Estimated by a model fitted to DFT

Crystal & Space group & Case & Functional & Remark & Result \\
\hline
HfZrO$_{4}$ & No. 7 & hafnium-copper pair (Hf$_\text{i}$–Cu$_\text{Hf}$), ordered alloy & ML-predicted HSE06 & shallow levels aren't counted & trap level E$_{t}$ − E$_{v}$ (3-/2-) 5.11 eV \\
4H-SiC & P63mc & Sc on C's site next to vanadium (V, which isn't a vacancy) on C's site & estimated HSE06 & shallow levels aren't counted & trap level E$_{t}$ − E$_{v}$ (0/+) 1.43 eV \\
monoclinic ZrO$_{2}$ & - & zinc-tungsten pair (ZnZr–WZr) & ML-estimated HSE06 & shallow levels aren't counted & trap level E$_{t}$ − E$_{v}$ (3-/2-) 5.15 eV \\
α-Al$_{2}$O$_{3}$ & No. 167 & scandium-sulfur pair (ScAl–SO) & ML-predicted HSE06 & shallow levels aren't counted & trap level E$_{t}$ − E$_{v}$ (2-/0) 7.67 eV \\
monoclinic HfO$_{2}$ & - & nickel-niobium pair (Ni$_\text{i}$–Nb$_\text{Hf}$) & ML-estimated HSE06 & shallow levels aren't counted & trap level E$_{t}$ − E$_{v}$ (2+/3+) 2.04 eV \\
low quartz (SiO$_{2}$) & - & strontium-magnesium pair (SrSi–MgSi) & surrogate HSE06 & shallow levels aren't counted & trap level E$_{t}$ − E$_{v}$ (2-/-) 3.83 eV \\
BN & No. 216 & zirconium-phosphorus pair (ZrB–PB) & surrogate HSE06 & shallow levels aren't counted & trap level E$_{t}$ − E$_{v}$ (+/2+) 3.21 eV \\